Task: estimate the ML-r²SCAN result for K2TaSb3O11 (P1, No. 1).
Answer: predicted band gap 2.7 eV

Task: estimate the ML-r2SCAN with HSE06 band edges result for the Ge self-interstitial in Ge7ZrO16 (P1, No. 1) (in the growth that favours it most) (remark: further charges may be stable).
Answer: formation energy with Fermi level in mid gap 0.9 eV

Q: What does ML-r²SCAN give for YAgHfO4 (Imma, No. 74) (remark: without LO-TO splitting)?
A: The top optical phonon is 665 cm⁻¹.

Q: What does ML-r²SCAN give for the (331) facet of Ni2HfSn (Fm-3m, No. 225)?
A: The work function is 4.4 eV.

Q: What does an ML model of a dielectric-dependent hybrid + spin-orbit coupling give for a CaZrO3/KTaO3 heterostructure on SrTiO3(001) (remark: this method failed a lab check)?
A: The hole barrier from the first layer into the second is -0.1 eV.

Task: estimate the ML model of the study of a defect (r2SCAN, against HSE06's band edges) result for Na in an interstitial position in cobalt triarsenide (Im-3, No. 204) (remark: further charges may be stable).
Answer: defect's formation energy in mid-gap, under the growth that favours it 1.7 eV

Task: estimate the ML-r²SCAN result for U2TiAs2 (Pm, No. 6).
Answer: predicted band gap 0.0 eV

Q: What does ML-r²SCAN give for Zr2TiN3 (I4/mmm, No. 139)?
A: The bulk modulus is 265 GPa.

Task: estimate the ML-GGA-PBEsol result for Mo2BiC (P63/mmc, No. 194).
Answer: shear modulus 56 GPa

Q: What does ML-RPBE give for the (110) facet of TiIr4Mg3 (Im-3m, No. 229)?
A: The adsorption energy of S by RPBE is -2.4 eV.

Q: What does ML-r²SCAN give for Cr32SiSn8Ge (P4/mmm)?
A: The predicted band gap is 0.0 eV.

Task: estimate the ML-r2SCAN+rVV10 with HSE06 band edges result for P63/mmc CuAlO2(11-20) on Immm LiC(011).
Answer: valence offset (film less substrate) 1.8 eV

Task: estimate the ML-r2SCAN+rVV10 with HSE06 band edges result for a tetragonal BiOI (001)/hexagonal MoS2 (0001) heterostructure.
Answer: valence offset (film less substrate) -1.3 eV

Q: What does ML-r2SCAN+rVV10 give for amorphous Zr56Al26Ga18 oxide (remark: a learned potential made the glass)?
A: The Young's modulus is 138 GPa.

Q: What does ML-r²SCAN give for CsTcF5 (C2/c, No. 15)?
A: The hole mass is 18 m_e.

Task: estimate the ML-r2SCAN+rVV10 result for KCaCuBr4 (P21/m, No. 11).
Answer: hole mass 3.2 m_e

Q: What does ML-r²SCAN give for Ba2GeO4 (C2/m)?
A: The bulk modulus is 66 GPa.

Task: estimate the ML-r²SCAN result for BaCa6MgAl4Au (P63/mmc, No. 194).
Answer: energy of formation -0.3 eV per atom

Q: What does ML-r2SCAN with HSE06 band edges give for N on Ge's site in La3CuGeS7 (P63) (remark: further charges may be stable)?
A: The transition level above valence band (+1/0) is 1.3 eV.

Task: estimate the ML-r2SCAN+rVV10 result for the (103) surface of BaLa2Sb2 (I4/mmm).
Answer: work function 2.9 eV

Q: What does ML-r²SCAN give for AlGaAs2 (001) contacted by NiAl?
A: The interface energy is 1.3 J/m².

Q: What does ML-r2SCAN+rVV10 give for the hexagonal BeO (10-10)/CuAu-I-type MnPt (001) interface (remark: this method failed a lab check)?
A: The work of separation is 1.4 J/m².

Q: What does ML-r2SCAN with HSE06's shift give for amorphous P41Sb14Se45 (remark: a learned potential made the glass; this method failed a lab check)?
A: The predicted Tauc gap is 1.3 eV.

Q: What does ML-r2SCANh give for CdSbS2Cl (Pnma)?
A: The predicted band gap is 2.6 eV.